Estimates, from a fitted model

# ML-estimated optical refractive index; ML-estimated volume per atom [Å³]
Cd0.4Zn0.6SO5H2: 1.63 10.11
beryllium lead bromide (Be2PbBr6): 1.95 28.8
C2 Mg1 N2 (space group Pn-3m, no. 224): 1.40 19.31
F1 Na1 P1 S4 Tb1: 2.14 20.8
Cr1 K1 O6 Ti2 (space group C2/c, no. 15): 2.12 12.19
Cu1 H4 I2 S4 Sr2: 2.05 21.5
Cu1 F3 H4 N1: 1.52 8.69
strontium thallium fluoride (SrTlF3): 1.63 19.28
Li1 O4 Rb1 Se1: 1.52 16.65
As1.97P0.03O3: 1.89 16.00
CeEuBi12B2O24: 2.41 15.19
calcium niobium oxide (Ca4Nb2O9): 2.02 12.80
potassium nitride (KN): 1.78 21.9
Br2 Fe1 H4 O2: 1.75 13.76
Br5 Cs3 Eu4 P2: 2.08 37.2
F1 H4 O1 V3 (space group P-1, no. 2): 2.26 8.11